Machine-learning estimates, not calculations

| formula | functional | remark | interfacial work of separation [J m-2] |
|---|---|---|---|
| P63/mmc C(0001) on P4/mmm PdHg(110) | estimated r2SCAN+rVV10 | - | 0.4 |
| sulvanite-type Cu3TaTe4(110) on top of monoclinic Zn2V2O7(110) | estimated r2SCAN+rVV10 | - | 0.5 |
| hexagonal Tm(10-10) on top of rhombohedral La4Ti3O12(10-14) | estimated r2SCAN+rVV10 | this method failed a lab check: work of separation | 2.61 |
| chalcopyrite CaGeN2(001) on top of monoclinic As2Te3(001) | estimated r2SCAN+rVV10 | - | 0.74 |
| β′-TaRu(110) on top of tetragonal Hf2Ge(112) | estimated r2SCAN+rVV10 | - | 3.9 |
| Cmcm Pd3Te2(010) on Pnma FeB(210) | estimated r2SCAN+rVV10 | - | 2.18 |
| Cd(0001)/ZnF2(100) (rutile type) | estimated r2SCAN+rVV10 | this method has passed no lab check, and failed one on pairs that react | 0.41 |
| P6/mmm La10Si8O3(10-10) on Imm2 Cu2GeTe3(121) | estimated r2SCAN+rVV10 | - | 1.9 |